Formula & Symmetry & System & Method & Ionization potential (IP) [eV] \\
\hline
monoclinic CsGaSi3P4 & No. 11 & (10-1) slab, from the bulk band edges & ML-r2SCAN+rVV10 & 3.89 \\